Machine-learning estimates, not calculations

ML-predicted HSE06 hybrid DFT run on SiC (P63mc), vanadium migration by the interstitial mechanism, 4H, charge +3 finished: migration barrier = 2.84 eV
surrogate HSE06 hybrid DFT run on zinc blende TeZn, diffusion of the Mo_Zn-V_Zn complex, 2+ charge state finished: migration barrier = 1.78 eV